These calculated values have been blurred a little, so none is exact

{"compound": "monoclinic HfO2", "space_group": "P21/c", "system": "N on O's site next to interstitial Li", "method": "approximate HSE06", "remark": "N_O–Li_i(+5) may not be converged", "complex binding energy (energy cost of separating the pair) for (N_O-Li_i)^{•••••} formed from N_O^{••••} + Li_i^{•} [eV]": -0.41}
{"compound": "diamond cubic Si", "space_group": "Fd-3m", "system": "germanium–nickel complex (Ge_Si–Ni_i)", "method": "approximate HSE06", "remark": "Ge_Si–Ni_i(0) is lower with its parts further apart", "complex binding energy (energy cost of separating the pair) for neutral pair from neutral constituents [eV]": -0.22}
{"compound": "zincite (ZnO)", "system": "copper–vacancy complex (Cu_Zn–V_Zn)", "method": "approximate HSE06", "complex binding energy (energy cost of separating the pair) for (Cu_Zn-V_Zn)′′ formed from Cu_Zn^{×} + V_Zn′′ [eV]": 0.37}
{"compound": "rhombohedral LaAlO3", "system": "silicon–silicon complex (Si_Al–Si_Al)", "method": "approximate HSE06", "complex binding energy (energy cost of separating the pair) for Fermi level at the valence band maximum [eV]": -0.21}
{"compound": "4H-SiC", "system": "sulfur–silicon complex (S_C–Si_C)", "method": "approximate HSE06", "complex binding energy (energy cost of separating the pair) for neutral pair from neutral constituents [eV]": -0.47}
{"compound": "wurtzite AlN", "space_group": "P6_3mc", "system": "carbon–magnesium complex (C_N–Mg_Al)", "method": "approximate HSE06", "complex binding energy (energy cost of separating the pair) for (C_N-Mg_Al)′ formed from C_N^{×} + Mg_Al′ [eV]": 0.63}
{"compound": "zinc blende GaAs", "space_group": "F-43m", "system": "arsenic–arsenic complex (As_Ga–As_Ga)", "method": "approximate HSE06", "complex binding energy (energy cost of separating the pair) for Fermi level in the middle of the gap [eV]": -0.15}
{"compound": "monoclinic ZrO2", "system": "gallium–yttrium complex (Ga_Zr–Y_Zr)", "method": "approximate HSE06", "complex binding energy (energy cost of separating the pair) for (Ga_Zr-Y_Zr)′′ formed from Ga_Zr′ + Y_Zr′ [eV]": 0.27}
{"compound": "bixbyite In2O3", "system": "silicon–vacancy complex (Si_In–V_In)", "method": "approximate HSE06", "remark": "the host may rearrange around Si_In–v_In(+1)", "complex binding energy (energy cost of separating the pair) for (Si_In-V_In)^{•} formed from Si_In^{•} + V_In^{×} [eV]": 1.41}
{"compound": "h-BN", "space_group": "P6_3/mmc", "system": "nitrogen–silicon complex (N_B–Si_B)", "method": "approximate HSE06", "remark": "the host may rearrange around N_B–Si_B(0)", "complex binding energy (energy cost of separating the pair) for (N_B-Si_B)^{×} formed from N_B^{×} + Si_B^{×} [eV]": 0.84}
{"compound": "α-Al2O3", "space_group": "R-3c", "system": "C on Al's site next to Si on Al's site", "method": "approximate HSE06", "complex binding energy (energy cost of separating the pair) for Fermi level at the valence band maximum [eV]": -0.16}
{"compound": "hafnon (HfSiO4)", "system": "fluorine–vacancy complex (F_O–V_Si)", "method": "approximate HSE06", "remark": "the host may rearrange around F_O–v_Si(0); F_O–v_Si can rearrange into a lower defect; v_Si(0) can rearrange into a lower defect; v_Si can rearrange into a lower defect", "complex binding energy (energy cost of separating the pair) for neutral pair from neutral constituents [eV]": 6.55}
{"compound": "CuAu-I ordered In0.5Ga0.5As", "system": "silicon–zinc complex (Si_Ga–Zn_Ga), modeled as an ordered alloy", "method": "approximate HSE06", "complex binding energy (energy cost of separating the pair) for (Si_Ga-Zn_Ga)^{×} formed from Si_Ga^{•} + Zn_Ga′ [eV]": 0.05}
{"compound": "wurtzite GaN", "space_group": "P63mc", "system": "Mn on Ga's site next to interstitial Li", "method": "approximate HSE06", "complex binding energy (energy cost of separating the pair) for neutral pair from neutral constituents [eV]": 2.07}
{"compound": "antiferrodistortive SrTiO3", "system": "scandium–vacancy complex (Sc_Ti–V_Sr)", "method": "approximate HSE06", "remark": "sensitive to the host's soft mode; the perfect host can distort, which the reference lacks; the host may rearrange around Sc_Ti–v_Sr(0); the host may rearrange around v_Sr(0)", "complex binding energy (energy cost of separating the pair) for (Sc_Ti-V_Sr)^{×} formed from Sc_Ti′ + V_Sr^{×} + h⁺ [eV]": 1.26}
{"compound": "zinc blende ZnSe", "system": "zinc divacancy (V_Zn–V_Zn)", "method": "approximate HSE06", "remark": "v_Zn–v_Zn can rearrange into a lower defect", "complex binding energy (energy cost of separating the pair) for Fermi level at the conduction band minimum [eV]": -2.15}
{"compound": "β-Ga2O3", "system": "calcium–fluorine complex (Ca_Ga–F_O)", "method": "approximate HSE06", "complex binding energy (energy cost of separating the pair) for Fermi level at the host's own trapped hole's level [eV]": 0.19}